Learned estimates of DFT results for known or invented materials

[ML-r2SCAN with HSE06's shift] amorphous In29Sb17Se25Te29 (remark: a learned potential made the glass; this method failed a lab check): estimated band gap energy by the Tauc method = 0.82 eV
[ML-r2SCAN] melt-quenched amorphous Co–Au–P (69 at.% Co, 17 at.% Au and 14 at.% P) (remark: a learned potential made the glass): mass density = 10.46 g cm⁻³
[ML-r2SCAN+rVV10] Bi2Ba7SbO2 in I4/mmm: estimated band gap Eg = 0.00 eV
[ML-r2SCAN+rVV10] NaSi2As3(100) surface in P42/nmc, from the bulk band edges: VBM depth below vacuum = 4.63 eV
[ML-r2SCAN+rVV10] Ga5As5Se3S2O5 in P-1 (remark: without LO-TO splitting): top zone-centre optical mode = 691 cm⁻¹
[ML-r2SCAN with HSE06 band edges] Ni2P/H-terminated diamond(111) interface (remark: this method failed a lab check): φBn = 4.85 eV
[ML-r2SCAN] B in Au at 700 K: GB segregation free energy = -0.23 eV
[ML-r2SCAN] Tl2Zn2InO5 in P2/c: estimated band gap Eg = 0.15 eV
[ML-RPBE] Mg6Cu7 in R-3m, (10-17) surface: RPBE-calculated adsorption energy E_ads for NH2 = -0.56 eV
[ML-r2SCAN+rVV10] Li3Sb in Fm-3m: effective mass of a hole (m*h) = 0.36 m_0
[ML-HSE06] GdLi5O4 in Pbca: E_form = -2.27 eV per atom
[ML-r2SCAN] RuGe4P4 in P1 (remark: without LO-TO splitting): top zone-centre optical mode = 423 cm⁻¹
[ML-PBEsol] Be2Y in P6/mmm: room-temperature resistivity = 27.4 uOhm cm
[ML-r2SCAN] Nb3Ge/4H-SiC(0001) interface: interfacial energy = 1.72 J m⁻²
[ML-r2SCAN] PdSn/β-Ga2O3(001) interface: interfacial energy = 1.53 J m⁻²
[ML-r2SCAN] HgNbHf2B4 in P-6m2: E_form = -0.78 eV per atom